A fitted model's guesses for known or invented materials (not calculations):

Task: estimate the ML-r2SCAN+rVV10 result for a CuAu(101)/tungsten carbide-structured TaN(10−10) stack (remark: this method failed a lab check).
Answer: wetting angle θ 80 deg

Q: What does ML-r2SCAN+rVV10 give for a Ni(001)/Ti-terminated Ti3AlC2(0001) stack (remark: this method failed a lab check)?
A: The wetting angle θ is 27 deg.

Q: What does ML-r2SCAN+rVV10 give for a Zr(0001)/Y2Si2O7(110) stack (remark: this method failed a lab check)?
A: The wetting angle θ is 99 deg.

Task: estimate the ML-r2SCAN+rVV10 result for a Fe(110)/YOF(0001) stack (remark: this method failed a lab check).
Answer: wetting angle θ 143 deg

Task: estimate the ML-r2SCAN+rVV10 result for a Pt(111)/VB(101) stack (remark: this method failed a lab check).
Answer: wetting angle θ 0 deg

Q: What does ML-r2SCAN+rVV10 give for a Pb(001)/Hf-terminated SrHfO3(010) stack (remark: this method failed a lab check)?
A: The wetting angle θ is 79 deg.

Task: estimate the ML-r2SCAN+rVV10 result for an Ir(111)/N-terminated Ta2N(−12−11) stack (remark: this method failed a lab check).
Answer: wetting angle θ 61 deg

Task: estimate the ML-r2SCAN+rVV10 result for a Ni(001)/VC(110) stack (remark: this method failed a lab check).
Answer: wetting angle θ 45 deg